| Compound | Symmetry | Method | Perceptual lightness L* |
|---|---|---|---|
| Pd₂Co₂Fe₂Zr₃Mg₃La₄ | Cm | ML-r2SCAN | 79.1 |